## NpSrNa<sub>2</sub>F<sub>8</sub> in I-4m2, 300 K
ML-r2SCAN results
isotopically pure κ<sub>ph</sub>: 1.76 W/m·K

## lithium metavanadate in Pca2<sub>1</sub>
ML-r2SCAN results
average LTC at 300 K excluding isotope scattering, from r2SCAN Boltzmann transport calculations: 2.32 W/m·K

## C3A in C2/c, 300 K
ML-r2SCAN results
isotopically pure κ<sub>ph</sub>: 2.52 W/m·K

## Be<sub>3</sub>Cs<sub>4</sub>O<sub>5</sub> in C2/c, 300 K
ML-r2SCAN results
isotopically pure κ<sub>ph</sub>: 0.80 W/m·K

## pyrochlore gadolinium ruthenate, 300 K
ML-r2SCAN results
isotopically pure κ<sub>ph</sub>: 5.4 W/m·K

## MgAs2O4 in P21/c, at 300 K
ML-r2SCAN+rVV10 results
isotopically pure κ<sub>ph</sub>: 6.4 W/m·K

## Cr<sub>6</sub>Be<sub>3</sub>Mg<sub>2</sub>Sb<sub>4</sub>S<sub>20</sub> in P-1, temperature: 300
ML-r2SCAN results
average LTC at 300 K excluding isotope scattering, from r2SCAN Boltzmann transport calculations: 3.8 W/m·K

## CoAl<sub>3</sub>Mn<sub>2</sub>Ca<sub>2</sub>O<sub>12</sub> in P1, 300 K
ML-r2SCAN+U results
isotopically pure κ<sub>ph</sub>: 11.9 W/m·K